Estimated by a model fitted to DFT

Calculations on O at a Ge site paired with Zn replacing a Ge atom in diamond-cubic Ge [Fd-3m] with surrogate HSE06 (remark: shallow levels aren't counted) yield a thermodynamic charge transition level (0/-1) from the valence band of 0.71 eV.
With surrogate HSE06, we obtain for the La_Si substitutional defect in the first coordination shell of a single Cr interstitial in β-Si3N4 (remark: shallow levels aren't counted) a thermodynamic +2/+1 level above the valence band of 0.89 eV.